| Crystal | Symmetry | Theory | Result |
|---|---|---|---|
| Sc₆Pd₅Pt | #71 | ML-r²SCAN | resistivity times mean free path along best axis 8.8 ×10⁻¹⁶ Ω m² |
| TiV₂Co₃ | #123 | ML-r²SCAN | interband ε2 (1 eV) 22.3 |